Estimated by a model fitted to DFT

According to ML-predicted HSE06, the As_O–Sc_Zr pair in monoclinic HfZrO4 [Pc] (chemically ordered alloy) has a binding energy (positive if they attract) (As_O(+5) + Sc_Zr(-1) → As_O–Sc_Zr(+4)) of 1.55 eV.